Surrogate-model predictions

Crystal	Symmetry	System	Functional	Remark	Result
InGaAs2	-	0 state of Co(i), ordered zinc-blende	ML-HSE06	-	kinetic barrier to long-range diffusion 0.27 eV
ZrSiO4	I41/amd	interstitially diffusing Br carrying total charge +1, zircon-type	ML-estimated r2SCAN	-	migration barrier 0.28 eV
4H-SiC	-	interstitial O as a nearest neighbour of the Ni_i defect	ML-estimated HSE06	shallow levels aren't counted	transition level above valence band (+1/0) 1.07 eV
rutile SnO2	P42/mnm	As substituting for Sn next to a Ni_i interstitial	ML-estimated HSE06	shallow levels aren't counted	energy of the +3/+2 transition below the conduction band bottom 1.35 eV
HfO2	Pca21	Re substituting Hf and migrating via a Hf vacancy carrying total charge -1, polar orthorhombic	estimated HSE06	-	kinetic barrier to long-range diffusion 3.14 eV
θ-Al2O3	-	empty Al lattice site as a nearest neighbour of O at a site normally held by Al	ML-predicted HSE06	-	defect-pair binding energy for O_Al(+1) + v_Al(-1) → O_Al–v_Al(0) 1.63 eV
cubic diamond (C)	-	Cu_i defect with one B atom in place of a host C atom as its nearest neighbour	estimated HSE06	shallow levels aren't counted	E_C − ε(0/-1) 0.54 eV
cubic Sc2O3	Ia-3	Ge occupying one Sc site and La at a site normally held by Sc on neighbouring sites	estimated HSE06	-	binding energy of the complex formed via Ge_Sc(+1) + La_Sc(0) → Ge_Sc–La_Sc(+1) 0.37 eV